Estimates from a network trained on simulations for known or invented materials (not simulated directly)

* non-crystalline Si0.82Bi0.12B0.06O1.91: ML-r2SCAN (remark: a learned potential made the glass) static relative permittivity εr 4.95
* non-crystalline Si0.52Nb0.48O2.24: ML-r2SCAN (remark: a learned potential made the glass) static relative permittivity εr 9.2
* non-crystalline Ba0.53Te0.47O1.47: ML-r2SCAN (remark: a learned potential made the glass) static relative permittivity εr 13.1
* amorphous Hf50Sn25Fe18Te7 oxide: ML-r2SCAN (remark: a learned potential made the glass) static relative permittivity εr 16.8